Properties predicted by machine learning for known or invented materials (not calculations).

InAs/AlAs0.125Sb0.875 on Ge0.875Sn0.125(001); ML-HSE06 with spin–orbit coupling (remark: this method failed a lab check); electron barrier from the first layer into the second 0.95 eV
Zn₀.₈₇₅Mg₀.₁₂₅O–Zn₀.₉₃₇₅Cd₀.₀₆₂₅O heterointerface on a (0001) Cd₀.₂₅Zn₀.₇₅O substrate; ML-HSE06 with spin–orbit coupling (remark: this method failed a lab check); electron barrier from the first layer into the second -0.32 eV
germanium–Mg₀.₆₈₇₅Cd₀.₃₁₂₅S heterointerface on a (001) Cd₀.₃₁₂₅Mg₀.₆₈₇₅S substrate; ML-HSE06 with spin–orbit coupling (remark: this method failed a lab check); electron barrier from the first layer into the second 0.21 eV
GaP₀.₆₈₇₅As₀.₃₁₂₅–AlP₀.₃₁₂₅As₀.₆₈₇₅ heterointerface on a (001) GaAs substrate; ML-HSE06 with spin–orbit coupling (remark: this method failed a lab check); electron barrier from the first layer into the second -0.23 eV
In0.8125Al0.1875As/MgSe on Zn0.625Cd0.375Se(001); ML-HSE06 with spin–orbit coupling (remark: this method failed a lab check); electron barrier from the first layer into the second 0.85 eV
Ga₀.₆₈₇₅In₀.₃₁₂₅As–In₀.₃₁₂₅Al₀.₃₇₅Ga₀.₃₁₂₅As heterointerface on a (001) InP substrate; ML-HSE06 with spin–orbit coupling (remark: this method failed a lab check); electron barrier from the first layer into the second 0.39 eV
In0.25Ga0.75As0.6875Sb0.3125/In0.5625Al0.4375As on In0.625Al0.375As(001); ML-HSE06 with spin–orbit coupling (remark: this method failed a lab check); electron barrier from the first layer into the second 0.24 eV
Ge₀.₁₈₇₅Si₀.₈₁₂₅–Ge₀.₄₀₆₂₅Si₀.₅₉₃₇₅ heterointerface on a (001) GaP substrate; ML-HSE06 with spin–orbit coupling (remark: this method failed a lab check); electron barrier from the first layer into the second 0.11 eV
Hg₀.₁₂₅Zn₀.₈₇₅S₀.₃₇₅Te₀.₆₂₅–GaSb₀.₀₆₂₅As₀.₉₃₇₅ heterointerface on a (001) InAs substrate; ML-HSE06 with spin–orbit coupling (remark: this method failed a lab check); electron barrier from the first layer into the second -0.61 eV
zinc selenide–Mg₀.₉₃₇₅Hg₀.₀₆₂₅S heterointerface on a (001) ZnSe substrate; ML-HSE06 with spin–orbit coupling (remark: this method failed a lab check); electron barrier from the first layer into the second 0.14 eV
Ga₀.₆₂₅Al₀.₃₇₅As–Al₀.₁₂₅Ga₀.₈₇₅As₀.₉₃₇₅P₀.₀₆₂₅ heterointerface on a (001) InP substrate; ML-HSE06 with spin–orbit coupling (remark: this method failed a lab check); electron barrier from the first layer into the second -0.21 eV
CdTe₀.₁₈₇₅Se₀.₈₁₂₅–In₀.₅Ga₀.₅As₀.₅₆₂₅Sb₀.₄₃₇₅ heterointerface on a (110) InAs₀.₉₃₇₅P₀.₀₆₂₅ substrate; ML-HSE06 with spin–orbit coupling (remark: this method failed a lab check); electron barrier from the first layer into the second -0.03 eV
GaAs0.5Sb0.5/MgSe on GaSb(001); ML-HSE06 with spin–orbit coupling (remark: this method failed a lab check); electron barrier from the first layer into the second 0.75 eV
Ga₀.₈₁₂₅In₀.₁₈₇₅As–Hg₀.₀₆₂₅Zn₀.₉₃₇₅Se₀.₉₃₇₅Te₀.₀₆₂₅ heterointerface on a (110) GaAs substrate; ML-HSE06 with spin–orbit coupling (remark: this method failed a lab check); electron barrier from the first layer into the second 0.13 eV
AlAs0.375Sb0.625/In0.875Ga0.125As0.0625P0.9375 on AlP0.3125Sb0.6875(001); ML-HSE06 with spin–orbit coupling (remark: this method failed a lab check); electron barrier from the first layer into the second -0.69 eV
Ga₀.₃₁₂₅In₀.₆₈₇₅As–Ga₀.₈₇₅Al₀.₁₂₅Sb heterointerface on a (001) In₀.₆₂₅Al₀.₃₇₅As substrate; ML-HSE06 with spin–orbit coupling (remark: this method failed a lab check); electron barrier from the first layer into the second 1.03 eV
Ge/Al0.3125Ga0.6875As0.9375Sb0.0625 on GaAs(001); ML-HSE06 with spin–orbit coupling (remark: this method failed a lab check); electron barrier from the first layer into the second 0.18 eV
Al₀.₆₂₅Ga₀.₃₇₅As₀.₀₆₂₅Sb₀.₉₃₇₅–Ga₀.₆₈₇₅Al₀.₃₁₂₅Sb heterointerface on a (001) In₀.₂₅Al₀.₇₅As substrate; ML-HSE06 with spin–orbit coupling (remark: this method failed a lab check); electron barrier from the first layer into the second 0.03 eV
InP0.6875Sb0.3125/InAs on GaSb(001); ML-HSE06 with spin–orbit coupling (remark: this method failed a lab check); electron barrier from the first layer into the second -0.40 eV
cadmium telluride–Hg₀.₃₇₅Cd₀.₆₂₅Se₀.₅₆₂₅Te₀.₄₃₇₅ heterointerface on a (001) Hg₀.₅Cd₀.₅Te substrate; ML-HSE06 with spin–orbit coupling (remark: this method failed a lab check); electron barrier from the first layer into the second -0.84 eV
gallium phosphide–Al₀.₃₇₅Ga₀.₆₂₅As₀.₇₅Sb₀.₂₅ heterointerface on a (001) InP substrate; ML-HSE06 with spin–orbit coupling (remark: this method failed a lab check); electron barrier from the first layer into the second 0.32 eV
Ge₀.₁₈₇₅Si₀.₈₁₂₅–Ge₀.₀₃₁₂₅Si₀.₉₆₈₇₅ heterointerface on a (001) Ge substrate; ML-HSE06 with spin–orbit coupling (remark: this method failed a lab check); electron barrier from the first layer into the second -0.12 eV
Al₀.₅In₀.₅As–GaP₀.₅As₀.₅ heterointerface on a (001) InP substrate; ML-HSE06 with spin–orbit coupling (remark: this method failed a lab check); electron barrier from the first layer into the second -0.07 eV
Al₀.₈₇₅Ga₀.₁₂₅As₀.₉₃₇₅Sb₀.₀₆₂₅–Sn₀.₀₃₁₂₅Ge₀.₉₆₈₇₅ heterointerface on a (001) GaAs substrate; ML-HSE06 with spin–orbit coupling (remark: this method failed a lab check); electron barrier from the first layer into the second -0.08 eV